Estimates, from a fitted model

# ML-estimated band-gap energy [eV]; ML-estimated volume per atom [Å³]; ML-estimated bulk modulus [GPa]
Na$_{2}$SnH$_{6}$C$_{4}$N$_{4}$O$_{3}$: 3.54 11.93 16.8
CuGa0.2In0.8Te2: 1.05 29.0 44.0
Ga$_{0.45}$In$_{0.55}$S$_{2}$Cu: 1.86 20.1 77
VS$_{3}$: 0.92 17.84 42.7
La3Lu0.75Al0.25Se6: 1.65 26.5 67
MnTaSr$_{2}$O$_{6}$: 1.69 12.59 153
CaTiO0.69S2.31: 1.09 18.16 78
NaMn$_{0.92}$Cd$_{0.08}$PO$_{4}$: 4.77 11.64 86